# A fitted model's guesses (not simulated directly)

With ML-r2SCAN+rVV10 shifted to the HSE06 gap, we obtain for Th(NO3)2(OH)2·2H2O (No. 15) a Δn(589 nm) of 0.122. With ML-r2SCAN shifted to the HSE06 gap, we obtain for NaYTe2 (No. 166) a Δn(589 nm) of 0.26.